NiAl(110)/Y2Si2O7(110); ML-r2SCAN+rVV10 with HSE06 band edges; Schottky barrier to the conduction band: 2.29 eV